CoLaP (space group Pnma, No. 62), point defect V(Co)⁰, Co-rich by ML-r2SCAN meta-GGA => formation energy 0.0 eV